Estimated by a model fitted to DFT

{"compound": "orthorhombic SrHfO3(001) on an orthorhombic BaZnF4(010) substrate", "method": "ML-r²SCAN+rVV10", "ideal work of separation [J m⁻²]": 1.08}
{"compound": "tetragonal Hf2Si(211) on a tetragonal MgTa2O6(100) substrate", "method": "ML-r²SCAN+rVV10", "remark": "this method failed a lab check: work of separation", "ideal work of separation [J m⁻²]": 1.93}
{"compound": "orthorhombic TaB(001) on an orthorhombic Nb2B3(010) substrate", "method": "ML-r²SCAN+rVV10", "ideal work of separation [J m⁻²]": 4.78}
{"compound": "Cu(111)/MnP-type PtSi(210) interface", "method": "ML-r²SCAN+rVV10", "remark": "this method has passed no lab check, and failed one on pairs that react", "ideal work of separation [J m⁻²]": 2.7}
{"compound": "monoclinic Pd7Se2(001) on a cubic LuRh2(110) substrate", "method": "ML-r²SCAN+rVV10", "ideal work of separation [J m⁻²]": 3.42}
{"compound": "tetragonal TlInSe2(100) on a tetragonal BaWO4(101) substrate", "method": "ML-r²SCAN+rVV10", "ideal work of separation [J m⁻²]": 0.21}
{"compound": "Ga(010) on HfO2(111) (baddeleyite structure)", "method": "ML-r²SCAN+rVV10", "remark": "this method failed a lab check: a work of adhesion's change between two substrates", "ideal work of separation [J m⁻²]": 0.67}
{"compound": "P-6m2 NbN(10-10) on P-43m Cu3TaTe4(110)", "method": "ML-r²SCAN+rVV10", "remark": "this method failed a lab check: work of separation", "ideal work of separation [J m⁻²]": 0.6}
{"compound": "orthorhombic CaTiO3(010) on a tetragonal HfO2(100) substrate", "method": "ML-r²SCAN+rVV10", "ideal work of separation [J m⁻²]": 1.9}
{"compound": "hexagonal MgB2(10-10) on a rhombohedral Mo3Te4(10-11) substrate", "method": "ML-r²SCAN+rVV10", "ideal work of separation [J m⁻²]": 1.13}
{"compound": "tetragonal ZrH2(112) on a tetragonal TaRu(101) substrate", "method": "ML-r²SCAN+rVV10", "ideal work of separation [J m⁻²]": 2.84}
{"compound": "hexagonal Hf5Si3(10-10) on a monoclinic Ca3WO6(010) substrate", "method": "ML-r²SCAN+rVV10", "remark": "this method failed a lab check: work of separation", "ideal work of separation [J m⁻²]": 2.88}
{"compound": "tetragonal NbRu(111) on a trigonal Ti3O(0001) substrate", "method": "ML-r²SCAN+rVV10", "ideal work of separation [J m⁻²]": 5.07}
{"compound": "hexagonal LaGa2(10-11) on a trigonal Li2CeP2(0001) substrate", "method": "ML-r²SCAN+rVV10", "remark": "this method failed a lab check: work of separation", "ideal work of separation [J m⁻²]": 1.03}
{"compound": "monoclinic HfSe3(001) on a tetragonal MgF2(110) substrate", "method": "ML-r²SCAN+rVV10", "ideal work of separation [J m⁻²]": 0.22}
{"compound": "cubic Pt(110) on a cubic SrHg(111) substrate", "method": "ML-r²SCAN+rVV10", "ideal work of separation [J m⁻²]": 3.17}
{"compound": "P4/mbm Mo3B2(100) on P63/mmc Ti(10-11)", "method": "ML-r²SCAN+rVV10", "ideal work of separation [J m⁻²]": 5.6}
{"compound": "monoclinic InTaO4(11-1) on a rhombohedral NaTlO2(10-14) substrate", "method": "ML-r²SCAN+rVV10", "ideal work of separation [J m⁻²]": 1.11}
{"compound": "hexagonal NbN(10-11) on a cubic CdTe(110) substrate", "method": "ML-r²SCAN+rVV10", "remark": "this method failed a lab check: work of separation", "ideal work of separation [J m⁻²]": 1.85}
{"compound": "tetragonal SrGa4(101) on a cubic BN(110) substrate", "method": "ML-r²SCAN+rVV10", "remark": "this method failed a lab check: work of separation", "ideal work of separation [J m⁻²]": 0.96}
{"compound": "P63/mmc Be(0001) on Cmcm NiB(010)", "method": "ML-r²SCAN+rVV10", "ideal work of separation [J m⁻²]": 3.07}
{"compound": "cubic Pd(100) on a tetragonal CaGeN2(001) substrate", "method": "ML-r²SCAN+rVV10", "remark": "this method failed a lab check: work of separation", "ideal work of separation [J m⁻²]": 2.74}
{"compound": "cubic KI(100) on a tetragonal ZrO2(001) substrate", "method": "ML-r²SCAN+rVV10", "ideal work of separation [J m⁻²]": 0.36}
{"compound": "P63/mcm Ta5N6(0001) on P63/mmc Pt2B(0001)", "method": "ML-r²SCAN+rVV10", "ideal work of separation [J m⁻²]": 3.65}